# Neural-network predictions (not simulated directly)

With ML-DFT (r2SCAN), we obtain for the (10-11) facet of Mg-Nb-Sn compound MgNb6Sn6 (space group P6/mmm) a vacuum work function of 4.33 eV.